All results below come from a machine-learned surrogate that estimates what the named method would give; none is a calculation or measurement. Some random noise has been added.

For Sb occupying one Si site at the interface between Pt2Sn3 and Si(001) (remark: an idealized interface), we find the ML-predicted r2SCAN dopant segregation energy (positive if the dopant prefers the semiconductor interior to every interface site) to be about -0.7 eV.
The pairing energy (isolated neutral defects minus neutral pair, positive if bound) that ML-predicted HSE06 assigns to Se on the Si sublattice directly beside As at a site normally held by Si in Si is about 0.3 eV.
With the ML-predicted HSE06 functional, the pair dissociation energy (energy needed to split the neutral pair into isolated neutral defects) for one Co atom in place of a host Ge atom and one Ni atom in an interstitial position on neighbouring sites in germanium works out to about 1.6 eV.
Our ML-predicted HSE06 estimate of the binding energy (energy released when two neutral defects form a neutral pair) for the first-neighbour pair formed by an interstitial Ti atom and Cl on the O sublattice in orthorhombic Si2N2O is about 0.0 eV.
The predicted pair binding energy for SiGe (F-43m) with an extra Co atom between lattice sites sitting right next to Mn on the Ge sublattice (remark: all defects neutral), using ML-predicted HSE06, is 1.9 eV.
ML-predicted HSE06 puts the pair binding energy for one Be atom in place of a host Si atom immediately neighbouring N on the C sublattice in 3C-SiC (remark: all defects neutral) at 3.7 eV.
